Neural-network predictions (not first-principles results).

Task: estimate the ML-DFT (r2SCAN) result for Rb6Ga2GeTe3Se13 in P-1, #2.
Answer: formation energy from the elements -0.83 eV atom⁻¹

Task: estimate the ML-r2SCAN on a learned potential's paths result for O migration by the interstitial mechanism in Fe2OS in I-42d (path: the easiest).
Answer: E_m 0.64 eV

Q: What does ML-DFT (r2SCAN) give for scandium oxyiodide in P63/mmc, #194?
A: The hole effective mass is 0.65 mₑ.

Task: estimate the ML-r2SCAN with HSE06 band edges result for the Pd_i defect in orthorhombic tungstic oxide in Pbcn, #60 (at the defect's most favorable μ limit) (remark: further charges may be stable).
Answer: defect formation enthalpy with the Fermi energy at midgap -0.90 eV

Task: estimate the ML-r2SCAN+rVV10 result for a-Zn0.51Te0.28Sn0.21O1.49 (remark: a learned potential made the glass).
Answer: Young's modulus 79 GPa

Task: estimate the ML-r2SCAN with HSE06's shift result for amorphous lanthanum titanium oxynitride (Ti/(La+Ti) = 0.23, N/(N+O) = 0.73) (remark: a learned potential made the glass; this method failed a lab check).
Answer: predicted band gap energy by the Tauc method 2.73 eV

Q: What does ML-DFT (r2SCAN) give for VNiZn in I4mm, #107?
A: The Drude plasma frequency is 3.87 eV.

Task: estimate the ML-r2SCAN+rVV10 result for amorphous In44Pb32Zr24 oxide (remark: a learned potential made the glass).
Answer: formation energy E_f -2.26 eV atom⁻¹

Q: What does ML-r2SCAN+rVV10 give for amorphous La57Al22Sn21 oxide (remark: a learned potential made the glass)?
A: The Young's modulus is 92 GPa.

Task: estimate the ML-DFT (PBEsol) result for Ta11ReAl24 in C2, #5.
Answer: shear elastic modulus 100 GPa

Task: estimate the ML-DFT (r2SCAN) result for a dilute Mo impurity in lutecium in P63/mmc, #194.
Answer: solution enthalpy referenced to the pure solute element 1.36 eV

Task: estimate the ML-DFT (r2SCAN) result for silver aluminum disulfide in Pna21, #33.
Answer: static dielectric constant 7.7

Task: estimate the ML model of a learned potential result for a-Ge0.11As0.25Te0.1Se0.54.
Answer: mass density 4.30 g/cm^3

Q: What does ML-DFT (r2SCAN) give for Y2MgCu4Ga3 in P-4m2, #115?
A: The shear elastic modulus is 31.9 GPa.

Q: What does ML-r2SCAN+rVV10 give for a film of tetragonal Pb2ZrTiO6(110) [perovskite (100)] on tetragonal SrWO4(001) (remark: this method failed a lab check)?
A: The ideal work of separation (W_sep) is 1.16 J/m².

Task: estimate the ML-DFT (r2SCAN) result for the Vac_N⁰ defect in TiGeN2 in Pna21, #33 (N-rich regime).
Answer: E_form 2.58 eV

Task: estimate the ML-r2SCAN+rVV10 result for the (111) surface of BeZn2TeS2 in P-4.
Answer: valence band maximum below the vacuum level 5.96 eV

Task: estimate the ML-hybrid DFT (HSE06) result for PaSbO4(110) in Pnna, #52 (from the bulk band edges).
Answer: valence band maximum below the vacuum level 6.79 eV

Q: What does ML-DFT (PBEsol) give for PdBi in I4/mmm, #139?
A: The formation energy from the elements is -0.26 eV atom⁻¹.

Q: What does ML-DFT (r2SCAN) give for MoCu9Pd2 in P4/mmm, #123?
A: The Drude plasma frequency is 3.88 eV.

Task: estimate the ML-DFT (r2SCAN) result for Y2AgAuO4 in P-6m2, #187.
Answer: clamped-ion dielectric permittivity ε(∞) 4.78

Q: What does ML-DFT (r2SCAN) give for BaAg2In3 in Cmcm, #63?
A: The Drude plasma frequency is 3.02 eV.

Task: estimate the ML-hybrid DFT (HSE06) result for Sr6P3N in P21/c, #14.
Answer: predicted bandgap energy 1.52 eV

Q: What does ML-DFT (r2SCAN) give for a-Na0.08As0.13Sb0.41Se0.38 (remark: a learned potential made the glass)?
A: The zero-frequency dielectric constant is 27.8.